crystal, space group, system, theory, remark, result
FeIr₆W, "P4/mmm, tetragonal", (111) surface plane, ML-r2SCAN, -, work function 4.89 eV
a-Fe₁₉Y₁₆Si₅₂N₁₃ (mass density 2.253 g cm⁻³), -, -, ML-r2SCAN, a learned potential made the glass, static dielectric constant 17.3
amorphous Al68Ta32 oxide, -, -, ML-r2SCAN+rVV10, a learned potential made the glass, formation energy -3.14 eV/atom
NbPt₁₄Ti₁₇Zn₃₆, "Fm3̄m, cubic", "migration of the zinc interstitial, path: the easiest", ML-r2SCAN on a learned potential's paths, -, migration barrier 0.62 eV
OSeSrZn, "R3m, rhombohedral", "Sr_Zn–Zn_Sr double antisite, charge: 0", ML-r2SCAN, -, energy to exchange two nearby atoms 2.74 eV
CuLiO₂Pb₂Te₂, "P2₁, monoclinic", -, ML-r2SCAN, -, electron effective mass 0.46 electron masses
HfS, P-6m2, -, ML-r2SCAN+rVV10, -, bulk modulus 164 GPa
Ag₂BeSe₄Sn, "I4̄, tetragonal", arsenic on the selenium site (AsSe), ML-r2SCAN+rVV10 with HSE06 band edges, further charges may be stable, transition level above valence band (0/-1) 0.84 eV
Fe₆Ge₆Hf, "P6/mmm, hexagonal", (202̄1) surface plane, ML-RPBE, -, adsorption energy of CO by RPBE -1.59 eV
CaO₂(001)/BaSnO₃(100) heterojunction, -, -, ML-r2SCAN+rVV10 with HSE06 band edges, -, valence offset (film less substrate) 0.29 eV
S₃Te₂, "R3̄m, rhombohedral", (0001) surface plane, ML-RPBE, -, adsorption energy of O by RPBE 1.92 eV
Pt2Zr3O10, C2/m, (401) surface, ML-r2SCAN, -, ionization energy 6.32 eV